Neural-network predictions for possibly hypothetical materials (not simulated directly)

With ML-r2SCAN+rVV10, we obtain for EuO2 [Cmcm] a plasma frequency of 1.66 eV.
With ML-LDA, we obtain for the (10-10) surface plane of AlCO3 [#160] a surface energy of 1.02 J/m2.